These calculated values have been blurred a little, so none is exact

## wurtzite BeO, Ni interstitial carrying total charge +2, unpaired electrons: 2
approximate HSE06 results
long-range migration barrier (within the (0 0 1) plane): 1.39 eV

## 4H-SiC, 0 state of interstitially diffusing S
approximate r2SCAN results
long-range migration barrier (within the (0 0 1) plane): 1.28 eV

## Co (space group P63/mmc), Re hopping via vacancies, hcp, on Co's site, paired with a vacancy of Co
approximate r2SCAN results
migration energy (in all three dimensions): 0.76 eV

## rutile TiO2, Cl_O–V_O pair in the +3 charge state
approximate r2SCAN results
long-range migration barrier (in all three dimensions): 2.08 eV

## ZnS (space group F-43m), Mo atom at an interstitial site in the 0 charge state, zinc-blende
approximate r2SCAN results
remark: At the highest saddle the closed shell isn't the lowest electronic state; If the spin changes on the way, to 4 unpaired electrons, the barrier in r2SCAN could be as low as 0.73 eV; If the spin changes on the way, to 4 unpaired electrons, the barrier in HSE06 could be as low as 0.77 eV; If the spin changes on the way, to 2 unpaired electrons, the barrier in r2SCAN in the smaller cell could be as low as 1.20 eV
hopping barrier for long-range diffusion (in all three dimensions): 1.36 eV

## GaN (space group P63mc), Be_Ga–V_Ga pair in the -4 charge state, wurtzite
approximate r2SCAN results
remark: The guest and the vacancy have formal charges of one sign, so they may repel, and be kept together only by the definition
kinetic barrier to long-range diffusion (within the (0 0 1) plane): 1.76 eV

## InP (space group F-43m), interstitial Zr with charge +4, zinc-blende
approximate r2SCAN results
diffusion barrier (in all three dimensions): 2.51 eV

## ZrO2, interstitial Ni atoms in charge state 0, monoclinic
approximate r2SCAN results
migration barrier (within the (1 0 0) plane): 1.94 eV

## Ga2O3 (space group C2/m), interstitial S diffusion, β-phase, charge +2
approximate HSE06 results
hopping barrier for long-range diffusion (along [0 1 0]): 0.98 eV

## β-Si3N4, Al atom at an interstitial site with charge +3
approximate r2SCAN results
migration barrier (along [0 0 1]): 0.44 eV

## SrTiO3, interstitial Si atom with charge +4, tetragonal
approximate r2SCAN results
kinetic barrier to long-range diffusion (in all three dimensions): 1.52 eV

## TiC, N_C–V_C complex, rock-salt
approximate r2SCAN results
hopping barrier for long-range diffusion (in all three dimensions): 4.05 eV